{"formula": "BaIrIn", "sg": "P-62m", "case": "(30-32) surface", "xc": "ML-RPBE", "adsorption energy of CO by RPBE [eV]": -2.00}
{"formula": "Ta₃BPt₁₅Au₅O₁₆", "sg": "P1", "case": "(1 0 1) slab", "xc": "ML-RPBE", "adsorption energy of CO by RPBE [eV]": -1.56}